ML-r²SCAN+rVV10, quasi-harmonic to first order predicts that tetragonal Dy14Co8Bi3Sb28 [P42/mcm, tetragonal] has a direction-averaged linear expansion coefficient αL(300 K) computed with the r2SCAN functional of 12.5 10⁻⁶/K.

ML-r2SCAN predicts that cubic Ba6ZrO8 [Fm-3m, cubic] has an average linear thermal expansion coefficient at 300 K of 12.1 10⁻⁶/K.

ML-r2SCAN gives cubic GaAl3P4 [P-43m, cubic] an average linear thermal expansion coefficient at 300 K of 3.9 10⁻⁶/K.

ML-r²SCAN, quasi-harmonic to first order predicts that cubic FeAg3 [Pm-3m, cubic] has a direction-averaged linear expansion coefficient αL(300 K) computed with the r2SCAN functional of 19.1 10⁻⁶/K.

ML-r²SCAN, quasi-harmonic to first order gives orthorhombic TiMnSi6O16 [Aem2, orthorhombic] a direction-averaged linear expansion coefficient αL(300 K) computed with the r2SCAN functional of 5.3 10⁻⁶/K.

ML-r²SCAN, quasi-harmonic to first order gives orthorhombic Pr2NiGe [Amm2, orthorhombic] a direction-averaged linear expansion coefficient αL(300 K) computed with the r2SCAN functional of 12.0 10⁻⁶/K.

ML-r²SCAN, quasi-harmonic to first order gives MgZr(AlO3)2 [P21] a direction-averaged linear expansion coefficient αL(300 K) computed with the r2SCAN functional of 7.3 10⁻⁶/K.

ML-r2SCAN predicts that monoclinic Na2MnRh2S6 [C2/m, monoclinic] has an average linear thermal expansion coefficient at 300 K of 14.7 10⁻⁶/K.